Estimated by a model fitted to DFT

At the surrogate r2SCAN+rVV10 level, zircon-structured YVO$_4$ (110) with a Cu (001) overlayer (remark: this method failed a lab check: a work of adhesion's change between two substrates) shows a work of separation of 0.8 J/m².
According to surrogate r2SCAN+rVV10, Pt$_2$Ge$_3$ (001) [Pnma] covered by Co$_2$B (110) [I4/mcm] has a work of separation of 3.9 J/m².
At the surrogate r2SCAN+rVV10 level, CaSO$_4$ (010) [Cmcm] covered by Ta$_4$N$_5$ (001) [I4/m] (remark: this method failed a lab check: work of separation) shows a work of separation of 1.1 J/m².
According to surrogate r2SCAN+rVV10, P63/mmc PtSb(10-10) on C2/m Sr2Ru3O10(100) has a work of separation of 1 J/m².
According to surrogate r2SCAN+rVV10, Ga$_2$O$_3$ (100) [C2/m] covered by TiAlN$_2$ (001) [P4/mmm] [rock salt (100)] (remark: this method failed a lab check: work of separation) has a work of separation of 3.4 J/m².
At the surrogate r2SCAN+rVV10 level, Mo$_2$N (001) [I4$_1$/amd] covered by ZrB$_2$ (10$\bar{1}$1) [P6/mmm] shows a work of separation of 3.7 J/m².
According to surrogate r2SCAN+rVV10, Sm$_2$O$_2$Te (101) [I4/mmm] covered by FeNi (101) [P4/mmm] (remark: this method failed a lab check: work of separation) has a work of separation of 1.5 J/m².
At the surrogate r2SCAN+rVV10 level, P213 RhSi(111) on Pmmn CuTe(001) shows a work of separation of 1.3 J/m².
According to surrogate r2SCAN+rVV10, R-3m Sr3V2O8(01-12) on F-43m InSb(110) has a work of separation of 0.4 J/m².
According to surrogate r2SCAN+rVV10, P4mm PbTiO3(210) on R-3m RbNdS2(10-14) has a work of separation of 1.3 J/m².
According to surrogate r2SCAN+rVV10, Ga$_2$O$_3$ (01$\bar{1}$2) [R$\bar{3}$c] covered by SnNb$_2$O$_6$ (100) [C2/c] has a work of separation of 0.8 J/m².
At the surrogate r2SCAN+rVV10 level, Mo-terminated A15-structured Mo$_3$Si (001) with a Ba (110) overlayer (remark: this method has passed no lab check, and failed one on pairs that react) shows a work of separation of 1.9 J/m².
At the surrogate r2SCAN+rVV10 level, Fm-3m Al(100) on I4/mcm Mo2B(001) shows a work of separation of 4.4 J/m².
According to surrogate r2SCAN+rVV10, AgLaOS (102) [P4/nmm] covered by PbTiO$_3$ (100) [P4mm] has a work of separation of 1.6 J/m².
At the surrogate r2SCAN+rVV10 level, Pd$_3$Sn (100) [Pm$\bar{3}$m] covered by Zr$_3$O (0001) [R$\bar{3}$c] shows a work of separation of 4.9 J/m².
According to surrogate r2SCAN+rVV10, TiO$_2$ (101) [I4$_1$/amd] covered by Pt (100) [Fm$\bar{3}$m] (remark: this method failed a lab check: work of separation) has a work of separation of 1 J/m².
According to surrogate r2SCAN+rVV10, BaSnO$_3$ (110) [Pm$\bar{3}$m] covered by V$_3$B$_2$ (201) [P4/mbm] (remark: this method failed a lab check: work of separation) has a work of separation of 3.5 J/m².
According to surrogate r2SCAN+rVV10, Al$_2$O$_3$ (0001) [R$\bar{3}$c] covered by VTc (111) [Pm$\bar{3}$m] (remark: this method failed a lab check: work of separation) has a work of separation of 2.1 J/m².
According to surrogate r2SCAN+rVV10, CaZnF$_4$ (001) [I4$_1$/a] covered by Ta (100) [Im$\bar{3}$m] (remark: this method failed a lab check: work of separation) has a work of separation of 1.7 J/m².
At the surrogate r2SCAN+rVV10 level, TaON (11$\bar{1}$) [P2$_1$/c] covered by HgCdTe$_2$ (001) [P$\bar{4}$m2] [zincblende (100)] shows a work of separation of 0.4 J/m².
At the surrogate r2SCAN+rVV10 level, Y$_2$BiO$_2$ (101) [I4/mmm] covered by ZrSi$_2$ (001) [Cmcm] shows a work of separation of 1.3 J/m².
At the surrogate r2SCAN+rVV10 level, CdBr$_2$ (0001) [P6$_3$mc] [4H polytype] covered by TiSi$_2$ (001) [Fddd] (remark: this method failed a lab check: work of separation) shows a work of separation of 0.4 J/m².
At the surrogate r2SCAN+rVV10 level, P63/mmc Ta2GaC(0001) on P4/mbm Hf3Ge2(111) shows a work of separation of 4.1 J/m².
According to surrogate r2SCAN+rVV10, Pd$_{13}$Te$_3$ (100) [Fd$\bar{3}$m] covered by Co (100) [Fm$\bar{3}$m] has a work of separation of 3.3 J/m².
At the surrogate r2SCAN+rVV10 level, Ac (111) [Fm$\bar{3}$m] covered by TiIr$_3$ (110) [Pm$\bar{3}$m] shows a work of separation of 4 J/m².
According to surrogate r2SCAN+rVV10, Sr$_3$GaN$_3$ (0001) [P6$_3$/m] covered by K$_2$Se$_3$ (110) [Cmc2$_1$] has a work of separation of 0.7 J/m².
At the surrogate r2SCAN+rVV10 level, LaRu$_2$ (100) [Fd$\bar{3}$m] covered by SrPd$_2$ (110) [Fd$\bar{3}$m] shows a work of separation of 2.6 J/m².
At the surrogate r2SCAN+rVV10 level, AlB$_2$ (10$\bar{1}$1) [P6/mmm] covered by ZrH$_2$ (101) [I4/mmm] shows a work of separation of 2.6 J/m².
At the surrogate r2SCAN+rVV10 level, HoRh (111) [Pm$\bar{3}$m] covered by DyH$_2$ (111) [Fm$\bar{3}$m] shows a work of separation of 2.1 J/m².
At the surrogate r2SCAN+rVV10 level, InGaSb$_2$ (001) [P$\bar{4}$m2] [zincblende (100)] covered by In (001) [I4/mmm] (remark: this method failed a lab check: work of separation) shows a work of separation of 0.8 J/m².
At the surrogate r2SCAN+rVV10 level, I4/mmm WSi2(001) on Pm-3m NbO(100) shows a work of separation of 3.7 J/m².
According to surrogate r2SCAN+rVV10, R-3m Ti8C5(0001) on P21212 Pd7Se4(110) has a work of separation of 4.4 J/m².